LuTi2Ga4 [I4/mmm, No. 139], Ti diffusion via vacancies, path: the easiest
functional: ML-r²SCAN on a learned potential's paths
migration barrier: 1.67 eV

FrCeAuTe3 [Cmcm, No. 63], (011) surface plane
functional: ML-RPBE
adsorption energy of O by RPBE: 0.73 eV

Cs6OBr4 [R-3c, No. 167]
functional: ML-r2SCAN
energy of formation: -1.80 eV per atom

AlGaN2(100) [Pmc2_1] [wurtzite (11-20)]/FeRh(110) [Pm-3m]
functional: ML-r²SCAN+rVV10
remark: this method failed a lab check
work of separation: 2.83 J/m²

crystalline Nb3ZrC4 on top of amorphous Al2O3
functional: ML-r2SCAN
remark: a learned potential made the glass; this method failed a lab check
effective work function: 3.99 eV

AlAs(110) [F-43m] with a HoHg(100) [Pm-3m] overlayer, fit 3
functional: ML-r²SCAN+rVV10 with HSE06 band edges
remark: this method failed a lab check; 4f levels left out
electron barrier: 0.67 eV

Fr2GaTcCl6 [R3, No. 146]
functional: ML-r²SCAN+rVV10
hole mass: 3.6 m_e

non-crystalline Ge0.92Ta0.08O1.242N0.532
functional: ML-r2SCAN
remark: a learned potential made the glass
predicted gap with tail states: 2.51 eV

VWIr3 [P-1, No. 2]
functional: ML-r2SCAN
energy of formation: -0.37 eV per atom

Pm-3m HfRu(111) on I41/a SrMoO4(001)
functional: ML-r²SCAN+rVV10 with HSE06 band edges
remark: this method failed a lab check
electron barrier: 0.53 eV

Pr4NS3Cl3 [P6_3mc, No. 186]
functional: ML-r2SCAN
mean electron mass: 3.4 electron masses

As3Se2 [C2/m], (22-1) surface
functional: ML-r²SCAN+rVV10
work function: 4.95 eV

Pb(111) on CoSi2(111) (fluorite structure)
functional: ML-r²SCAN+rVV10
remark: this method failed a lab check
work of separation: 1.52 J/m²

CaMgF4 [Cmc2_1, No. 36], (010) surface plane
functional: ML-r²SCAN+rVV10
ionization potential: 8.81 eV

PdZn5 [F-43m, No. 216], (111) surface plane
functional: ML-r2SCAN
work function: 4.39 eV

Pbam PbZrO3(001) on P-4m2 Si3Ge(112) [diamond structure (110)]
functional: ML-r²SCAN+rVV10 with HSE06 band edges
valence offset (film less substrate): -2.57 eV

P-4m2 AlInAs2(001) [zincblende (100)] on P63/mmc AgAlO2(10-10)
functional: ML-r²SCAN+rVV10 with HSE06 band edges
valence offset (film less substrate): 2.10 eV

MgZn2Se3 [Imm2], at 300 K
functional: ML-r²SCAN+rVV10
isotopically pure lattice thermal conductivity: 14.2 W/(m K)

Ca2Zn6Cu5As4W [R-3, No. 148]
functional: ML-r2SCAN
resistivity at 300 K: 46 μΩ cm

single-layer Bi2Se3 contacted by Cu(111)
functional: ML-r²SCAN+rVV10 with HSE06 band edges
remark: this method failed a lab check
electron barrier: -0.88 eV

Ti5RuZn4 [P4/mmm, No. 123], pair of Ti_Ru and Ru_Ti antisite defects, charge: 0
functional: ML-r2SCAN
energy to exchange two nearby atoms: 0.53 eV

amorphous SiO2/HfO2 with an oxide layer of 50% Ac and 50% Ge
functional: ML-r2SCAN
remark: a learned potential made the glass; this method failed a lab check; the HfO2 is largely crystalline
threshold shift: -0.412 V

In7Si2Al2 [P-1, No. 2]
functional: ML-r2SCAN
predicted band gap: 0.00 eV

ThS2(011) [Pnma]/MnF2(100) [P4_2/mnm]
functional: ML-r²SCAN+rVV10
remark: this method failed a lab check
work of separation: 0.89 J/m²

Ti3Ga2O2 [I4/mmm]
functional: ML-r2SCAN
shear modulus: 68 GPa

Mg3TeSe2 [Cmc2_1, No. 36], (010) surface plane
functional: ML-r2SCAN
surface energy: 0.44 J/m²

Sb2Te2HBr [P4bm, No. 100], (100) surface plane
functional: ML-r²SCAN+rVV10
surface energy: 0.30 J/m²

ZrGe2F8 [R-3c, No. 167]
functional: ML-r²SCAN+rVV10
mean electron mass: 3.8 electron masses

Sr3SnC [Pm-3m, No. 221]
functional: ML-r2SCAN
resistivity at 300 K: 74 μΩ cm

Sr3ZnCuGeAuSe7 [I-4m2, No. 119]
functional: ML-r²SCAN+rVV10
mean electron mass: 0.30 electron masses

single-layer PdSe2 contacted by W(110)
functional: ML-r²SCAN+rVV10 with HSE06 band edges
remark: this method failed a lab check
electron barrier: 1.14 eV

Ca2LaSe5 [I4/mmm, No. 139]
functional: ML-r²SCAN+rVV10
plasma frequency: 5.26 eV